1. rhombohedral Ba₃YRuO₆ in R3̄c, No. 167: ML-r2SCAN shifted to the HSE06 gap estimated optical absorption onset relative to Eg 0.111 eV
2. tetragonal Hf₂Zr₂SiGe₂N in I4̄m2, No. 119: ML-r2SCAN density of states at the Fermi level 0.364 per eV per atom